orthorhombic TaNbGeO6 (Amm2, no. 38) | ML-hybrid DFT (HSE06) | estimated minimum direct band gap: 2.9 eV
cubic BaSi2Te5 (Fd-3m, no. 227) | ML-r2SCAN+rVV10 | estimated minimum direct band gap: 1.2 eV